According to ML-r2SCAN+rVV10 with HSE06 band edges, the point defect Ti_Nb in K₃NbSe₄ in Pnma (at the chemical potential limit most favorable to the defect) (remark: further charges may be stable) has a formation energy with the Fermi level at midgap of -0.08 eV.

At the ML-r2SCAN with HSE06 band edges level, the point defect O_F in Ca₂FN in Fd3̄m (at the chemical potential limit most favorable to the defect) (remark: further charges may be stable) shows a formation energy with the Fermi level at midgap of 0.07 eV.

According to ML-r2SCAN+rVV10 with HSE06 band edges, the point defect Y_Zn in ordered Cd₀.₅Zn₀.₅Te in P3m1 (at the chemical potential limit most favorable to the defect) (remark: further charges may be stable) has a formation energy with the Fermi level at midgap of 0.93 eV.

According to ML-r2SCAN with HSE06 band edges, Zn on Ag's site in AgZn2InS4 in I-42m (in the growth that favours it most) (remark: further charges may be stable) has a formation energy with the Fermi level at midgap of 0.05 eV.

At the ML model of the study of a defect (r2SCAN, against HSE06's band edges) level, the point defect Se_P in InP in P6₃mc (remark: further charges may be stable) shows a ΔEf of the defect at midgap under optimal growth conditions for its formation of -0.10 eV.

According to ML-r2SCAN with HSE06 band edges, interstitial H in CdS in F-43m (in the growth that favours it most) (remark: further charges may be stable) has a formation energy with the Fermi level at midgap of 1.17 eV.

According to ML-r2SCAN+rVV10 with HSE06 band edges, the point defect Teᵢ in Cd₂MnTe₃ in P3m1 (at the chemical potential limit most favorable to the defect) (remark: further charges may be stable) has a formation energy with the Fermi level at midgap of 1.59 eV.

At the ML model of the study of a defect (r2SCAN, against HSE06's band edges, with one trapped carrier's self-interaction removed) level, the point defect Mg_Ta in alumotantite (AlO₄Ta) (remark: further charges may be stable) shows a ΔEf of the defect at midgap under optimal growth conditions for its formation of 2.21 eV.

At the ML model of the study of a defect (r2SCAN, against HSE06's band edges) level, the point defect Gaᵢ in Bi₁₂O₂₀Sn in I23 (remark: further charges may be stable) shows a ΔEf of the defect at midgap under optimal growth conditions for its formation of 1.69 eV.

At the ML-r2SCAN with HSE06 band edges level, Li on Zn's site in Ag2ZnGeS4 in I-4 (in the growth that favours it most) (remark: further charges may be stable) shows a formation energy with the Fermi level at midgap of 0.00 eV.

According to an ML model of the study of a defect (r2SCAN, against HSE06's band edges), F on Se's site in GeSeS in P21/c (remark: further charges may be stable) has a ΔEf of the defect at midgap under optimal growth conditions for its formation of 1.24 eV.

At the ML model of the study of a defect (r2SCAN, against HSE06's band edges) level, interstitial S in MgIn2Te2Se2 in C2 (remark: further charges may be stable) shows a ΔEf of the defect at midgap under optimal growth conditions for its formation of 1.73 eV.

According to an ML model of the study of a defect (r2SCAN, against HSE06's band edges), the point defect N_O in ordered Hf₀.₇₅Ti₀.₂₅O₂ in P1̄ (remark: further charges may be stable) has a ΔEf of the defect at midgap under optimal growth conditions for its formation of 1.94 eV.

At the ML model of the study of a defect (r2SCAN, against HSE06's band edges) level, the point defect Niᵢ in Cu₂In₂S₃Se in C2 (remark: further charges may be stable) shows a ΔEf of the defect at midgap under optimal growth conditions for its formation of 1.52 eV.

At the ML-r2SCAN with HSE06 band edges level, the point defect Ge_Si in Si in Cmcm (at the chemical potential limit most favorable to the defect) (remark: further charges may be stable) shows a formation energy with the Fermi level at midgap of 0.05 eV.

According to ML-r2SCAN with HSE06 band edges, the point defect F_O in double perovskite Ca₂O₆SbSc (at the chemical potential limit most favorable to the defect) (remark: further charges may be stable) has a formation energy with the Fermi level at midgap of 0.62 eV.

According to ML-r2SCAN+rVV10 with HSE06 band edges, the point defect Y_Sr in In₂P₄Sr₃ in Pnnm (at the chemical potential limit most favorable to the defect) (remark: further charges may be stable) has a formation energy with the Fermi level at midgap of 0.43 eV.

According to ML-r2SCAN with HSE06 band edges, the point defect Hᵢ in Bi₂O₁₁Ti₄ in C2/c (at the chemical potential limit most favorable to the defect) (remark: further charges may be stable) has a formation energy with the Fermi level at midgap of 0.03 eV.

According to an ML model of the study of a defect (r2SCAN, against HSE06's band edges), the point defect Ti_Ta in LiO₈Ta₃ in P2₁/c (remark: further charges may be stable) has a ΔEf of the defect at midgap under optimal growth conditions for its formation of 0.43 eV.

At the ML-r2SCAN with HSE06 band edges level, the point defect Li_Ni in NiO₃Sr₂ in Pnma (at the chemical potential limit most favorable to the defect) (remark: further charges may be stable) shows a formation energy with the Fermi level at midgap of -0.26 eV.

According to an ML model of the study of a defect (r2SCAN+rVV10, against HSE06's band edges), the point defect Hᵢ in AlCu₂GaTe₄ in Pmn2₁ (remark: further charges may be stable) has a ΔEf of the defect at midgap under optimal growth conditions for its formation of 1.59 eV.

At the ML model of the study of a defect (r2SCAN+rVV10, against HSE06's band edges) level, the point defect Hᵢ in AlSiTe₃ in R3̄ (remark: further charges may be stable) shows a ΔEf of the defect at midgap under optimal growth conditions for its formation of 1.57 eV.

At the ML-r2SCAN with HSE06 band edges level, the point defect In_Mg in HgMg₂S₄Zn in I4̄2m (at the chemical potential limit most favorable to the defect) (remark: further charges may be stable) shows a formation energy with the Fermi level at midgap of -0.25 eV.

At the ML-r2SCAN+rVV10 with HSE06 band edges level, the point defect V_Be in Be₃HfMgS₆Te₆ in C2 (at the chemical potential limit most favorable to the defect) (remark: further charges may be stable) shows a formation energy with the Fermi level at midgap of 1.25 eV.

According to ML-r2SCAN+rVV10 with HSE06 band edges, Sb on Si's site in Cd2SnSiAs4 in I-4 (in the growth that favours it most) (remark: further charges may be stable) has a formation energy with the Fermi level at midgap of 0.55 eV.

At the ML model of the study of a defect (r2SCAN, against HSE06's band edges) level, the point defect Mg_Ga in ordered Ga₀.₅Al₀.₅Sb in R3m (remark: further charges may be stable) shows a ΔEf of the defect at midgap under optimal growth conditions for its formation of 0.38 eV.

According to ML-r2SCAN with HSE06 band edges, the point defect F_O in BaC₄Mg₃O₁₂ in R32 (at the chemical potential limit most favorable to the defect) (remark: further charges may be stable) has a formation energy with the Fermi level at midgap of 2.25 eV.

According to ML-r2SCAN with HSE06 band edges, the point defect Hᵢ in HfO₂ in P4₂/nmc (at the chemical potential limit most favorable to the defect) (remark: further charges may be stable) has a formation energy with the Fermi level at midgap of 1.46 eV.

At the ML-r2SCAN+rVV10 with HSE06 band edges level, Te on Bi's site in Y3Bi2SbTe9 in P21/m (in the growth that favours it most) (remark: further charges may be stable) shows a formation energy with the Fermi level at midgap of 0.94 eV.

At the ML-r2SCAN with HSE06 band edges level, Cu on In's site in CuInZrSe3 in Cmcm (in the growth that favours it most) (remark: further charges may be stable) shows a formation energy with the Fermi level at midgap of 0.43 eV.

According to ML-r2SCAN+rVV10 with HSE06 band edges, interstitial H in K3In2As3 in P21/m (in the growth that favours it most) (remark: further charges may be stable) has a formation energy with the Fermi level at midgap of 1.14 eV.

According to an ML model of the study of a defect (r2SCAN, against HSE06's band edges, with one trapped carrier's self-interaction removed), Pd on Ge's site in AgYGe2O6 in C2/c (remark: further charges may be stable) has a ΔEf of the defect at midgap under optimal growth conditions for its formation of 2.10 eV.